Estimates, from a fitted model

ML-estimated work function Φ [electronvolts]:
Sr3V6Ni6SnSe25 is 4.99
LaFe3BiAu2 is 3.87
YbP12Os4 is 5.03
BaCuSe0.8Te0.2F is 4.73
Eu3CO is 2.35
TaNb0.7735W0.1365 is 4.30
BaCoSeCl is 3.86
Hf2Pt is 4.03
CoIn(BO3)2 is 5.49
PbBi1.54Sb0.46Te4 is 5.12
CH5N2SnCl3 is 5.00
fluorine (F) is 6.54
Cr6.58Sc0.42Se8 is 5.03